At the ML-r2SCAN+rVV10 with HSE06 band edges level, tetragonal Mn2Au(001)/antifluorite K2Te(110) (remark: this method failed a lab check) shows an electron barrier of 0.73 eV.

At the ML-r2SCAN+rVV10 with HSE06 band edges level, CsCl-type VTc(111)/tetragonal BaAl2Te4(100) (remark: this method failed a lab check) shows an electron barrier of 0.53 eV.

According to ML-r2SCAN+rVV10 with HSE06 band edges, tetragonal Nb5Se4(110)/orthorhombic AlGaN2(010) [wurtzite (10-10)] (remark: this method failed a lab check) has an electron barrier of 1.96 eV.

At the ML-r2SCAN+rVV10 with HSE06 band edges level, trigonal Ti3O(10-10)/zinc-blende BN(100) (remark: this method failed a lab check) shows an electron barrier of 2.91 eV.

According to ML-r2SCAN+rVV10 with HSE06 band edges, orthorhombic PtSi(101)/cubic BAs(111)B, lattice match 2 (remark: this method failed a lab check) has an electron barrier of 1.47 eV.

According to ML-r2SCAN+rVV10 with HSE06 band edges, hexagonal Tm(0001)/rhombohedral BaNiF6(11-20) (remark: this method failed a lab check; 4f levels left out) has an electron barrier of 0.53 eV.

According to ML-r2SCAN+rVV10 with HSE06 band edges, antifluorite Rh2P(111)/trigonal Se(10-10) (remark: this method failed a lab check) has an electron barrier of 0.92 eV.

According to ML-r2SCAN+rVV10 with HSE06 band edges, tetragonal CuAl2(101)/chalcopyrite CuBS2(110) (remark: this method failed a lab check) has an electron barrier of 1.28 eV.

At the ML-r2SCAN+rVV10 with HSE06 band edges level, Fm-3m NiSi2(111) on P-3m1 MgBr2(0001), fit 2 (remark: this method failed a lab check) shows an electron barrier of 1.97 eV.

At the ML-r2SCAN+rVV10 with HSE06 band edges level, P6/mmm VB2(10-12) on F-43m ScPtSb(110) (remark: this method failed a lab check) shows an electron barrier of 0.83 eV.

According to ML-r2SCAN+rVV10 with HSE06 band edges, orthorhombic PtSi(011)/rhombohedral RbLaO2(0001) (remark: this method failed a lab check) has an electron barrier of 4.16 eV.

At the ML-r2SCAN+rVV10 with HSE06 band edges level, face-centered cubic Al(110)/chalcopyrite AgAlTe2(101) (remark: this method failed a lab check) shows an electron barrier of 1.07 eV.

At the ML-r2SCAN+rVV10 with HSE06 band edges level, hexagonal Ta2GaC(0001)/α-B6O(0001) (remark: this method failed a lab check) shows an electron barrier of 0.19 eV.

At the ML-r2SCAN+rVV10 with HSE06 band edges level, orthorhombic Ag3Sn(100)/orthorhombic CuSbS2(001) (remark: this method failed a lab check) shows an electron barrier of 0.54 eV.

At the ML-r2SCAN+rVV10 with HSE06 band edges level, cubic RhSi(100)/tetragonal ZnGeP2(100) (remark: this method failed a lab check) shows an electron barrier of 1.26 eV.

According to ML-r2SCAN+rVV10 with HSE06 band edges, P6/mmm BaAg5(0001) on I4/mmm Ca4Bi2O(001) (remark: this method failed a lab check) has an electron barrier of 0.56 eV.

According to ML-r2SCAN+rVV10 with HSE06 band edges, tetragonal FePt(100)/triclinic HfZrO4(001) [baddeleyite (001)] (remark: this method failed a lab check) has an electron barrier of 1.31 eV.

According to ML-r2SCAN+rVV10 with HSE06 band edges, face-centered cubic Au(111)/trigonal B2O3(01-11) (remark: this method failed a lab check) has an electron barrier of 3.61 eV.

At the ML-r2SCAN+rVV10 with HSE06 band edges level, hexagonal WN(10-10)/tetragonal Rb2HgO2(001) (remark: this method failed a lab check) shows an electron barrier of 2.74 eV.

At the ML-r2SCAN+rVV10 with HSE06 band edges level, orthorhombic V3B4(112)/hexagonal CaAgAs(0001), lattice match 2 (remark: this method failed a lab check) shows an electron barrier of 0.21 eV.

According to ML-r2SCAN+rVV10 with HSE06 band edges, P63/mmc PtSb(10-11) on Fdd2 Sr3As4(010) (remark: this method failed a lab check) has an electron barrier of 0.54 eV.

At the ML-r2SCAN+rVV10 with HSE06 band edges level, Pm-3m YB6(111) on P63mc ZnO(10-10) (remark: this method failed a lab check) shows an electron barrier of -0.13 eV.

At the ML-r2SCAN+rVV10 with HSE06 band edges level, L12 Ni3Si(100)/cubic GaP(110), lattice match 2 (remark: this method failed a lab check) shows an electron barrier of 1.17 eV.

At the ML-r2SCAN+rVV10 with HSE06 band edges level, cubic YP(100)/monoclinic HfZrO4(001) [ferroelectric hafnia (100)] (remark: this method failed a lab check) shows an electron barrier of 1.76 eV.

According to ML-r2SCAN+rVV10 with HSE06 band edges, trigonal Sb2Te(0001)/monoclinic As2Te3(100) (remark: this method failed a lab check) has an electron barrier of 0.15 eV.

According to ML-r2SCAN+rVV10 with HSE06 band edges, hexagonal PtSn(10-11)/B1 MgO(100) (remark: this method failed a lab check) has an electron barrier of 3.71 eV.

At the ML-r2SCAN+rVV10 with HSE06 band edges level, Pmmn RuB2(001) on Pca21 HfO2(100) (remark: this method failed a lab check) shows an electron barrier of 2.06 eV.

At the ML-r2SCAN+rVV10 with HSE06 band edges level, monoclinic TaTe2(20-1)/tetragonal Ag2BaGeS4(110) (remark: this method failed a lab check) shows an electron barrier of 1.54 eV.

At the ML-r2SCAN+rVV10 with HSE06 band edges level, D8m W5Si3(110)/monoclinic MgGeO3(110) (remark: this method failed a lab check) shows an electron barrier of 0.46 eV.

At the ML-r2SCAN+rVV10 with HSE06 band edges level, tetragonal PdHg(110)/cubic Sc2O3(100) (remark: this method failed a lab check) shows an electron barrier of 2.52 eV.

According to ML-r2SCAN+rVV10 with HSE06 band edges, P-3m1 PtSe2(0001) on Pnma Sb2Se3(100) (remark: this method failed a lab check) has an electron barrier of 0.63 eV.

According to ML-r2SCAN+rVV10 with HSE06 band edges, face-centered cubic Pt(100)/β-SiB3(110) (remark: this method failed a lab check) has an electron barrier of 1.09 eV.